Estimates, from a fitted model

Near room temperature, the ML-estimated average volume per atom of PtS₁.₉₉Se₀.₀₁ is 18.2 Å³.